Estimated by a model fitted to DFT

IrSi(010) (Pnma) on an As(0001) (R$\bar{3}$m) substrate by ML-estimated r²SCAN+rVV10 => ideal work of separation (W$_{sep}$) 1.6 J m-2
TlBr(110) (Pm$\bar{3}$m) on a ZnGeP$_{2}$(101) (I$\bar{4}$2d) substrate by ML-estimated r²SCAN+rVV10 => ideal work of separation (W$_{sep}$) 0.6 J m-2
Ta(110) (Im$\bar{3}$m) on a Ba$_{2}$ZnBi$_{2}$(011) (Ibam) substrate by ML-estimated r²SCAN+rVV10 (remark: this method failed a lab check: work of separation) => ideal work of separation (W$_{sep}$) 2 J m-2
interface between Au(001) and anti-rutile-structured Ti$_{2}$N(111) by ML-estimated r²SCAN+rVV10 (remark: this method has passed no lab check, and failed one on pairs that react) => separation work 2.9 J m-2
MoTe$_{2}$(001) (P2$_{1}$/m) on a GaF$_{3}$(11$\bar{2}$0) (R$\bar{3}$c) substrate by ML-estimated r²SCAN+rVV10 (remark: this method failed a lab check: work of separation) => ideal work of separation (W$_{sep}$) 0.2 J m-2
Fm-3m Ni(110) on Pm-3m Pd3Sn(111) by ML-estimated r²SCAN+rVV10 => ideal work of separation (W$_{sep}$) 3.5 J m-2
YB$_{2}$(10$\bar{1}$1) (P6/mmm) on a LaNi$_{2}$(111) (Fd$\bar{3}$m) substrate by ML-estimated r²SCAN+rVV10 => ideal work of separation (W$_{sep}$) 2.3 J m-2
PrHg(111) (Pm$\bar{3}$m) on a Mn$_{2}$Au(110) (I4/mmm) substrate by ML-estimated r²SCAN+rVV10 => ideal work of separation (W$_{sep}$) 2.1 J m-2